Learned estimates of DFT results for possibly hypothetical materials.

Calculations on Ni(OH)F (space group Pnma) with ML-HSE06 yield an enthalpy of formation of -1.63 eV/atom.
Calculations on Ca2MgWO6 (space group C2/m) with ML-r2SCAN+U yield a mh of 2.73 m_e.
Calculations on P42/mnm CrO2(100) on P4/nmm BaZrN2(001) with ML-r2SCAN+rVV10 (remark: this method failed a lab check) yield an interfacial work of separation of 1.29 J/m2.
Calculations on the (010) surface of P8TiS (space group Pmma) with ML-r2SCAN yield a WF of 4.99 eV.